Learned estimates of DFT results (not calculations).

* Cr1 Ni1 O3 (space group Cmcm, #63): ML-r²SCAN modulus of rigidity 109 GPa